Machine-learning estimates, not calculations

ML-estimated r2SCAN+rVV10 gives bcc Mo (110)/monoclinic As2Se3 (010) (remark: this method failed a lab check: work of separation) a work of separation of 2.5 J/m².